Q: What does ML-r2SCAN meta-GGA give for Co3RhSi8 (Cmcm)?
A: The shear modulus is 86 GPa.

Task: estimate the ML-r2SCAN meta-GGA result for the SrBe2Se3 (22-1) surface (Cc).
Answer: surface energy per unit area 0.43 J/m²

Q: What does ML-r2SCAN meta-GGA give for La3Fe4Si2 (P2/c)?
A: The shear modulus is 28.3 GPa.

Task: estimate the ML-r²SCAN with HSE06 band edges result for Cl substituting for O (Cl_O) in Mn3GeMoO9 (P1) (remark: further charges may be stable).
Answer: (0/+) defect level above the top of the valence band 1.34 eV